A fitted model's guesses.

## CoAl2O4 spinel, (100) slab
ML-DFT (r2SCAN) results
energy of oxygen adsorption with the regularized-restored SCAN (r²SCAN) functional: 1.54 eV